Estimates for ideal, clean interfaces

According to ML-predicted r²SCAN+rVV10, a tetragonal KN3(112)/tetragonal Si3Ge(210) [diamond structure (310)] stack has a separation work of 1.02 J/m². According to ML-predicted r²SCAN+rVV10, an A15 Nb3Te(111)/trigonal SrMg2As2(0001) stack (remark: this method failed a lab check: work of separation) has a separation work of 2.26 J/m². At the ML-predicted r²SCAN+rVV10 level, Be(0001) on CoSi2(110) (fluorite structure) (remark: this method has passed no lab check, and failed one on pairs that react) shows an ideal work of separation (W_sep) of 3 J/m². At the ML-predicted r²SCAN+rVV10 level, a cubic Si(110)/cubic KBr(100) stack shows a separation work of 0.24 J/m².